ML estimates for known or invented materials.

Q: What does ML-r2SCAN+U give for Ni3SnPb2F18 in P-43m?
A: The effective hole mass is 11.9 m₀.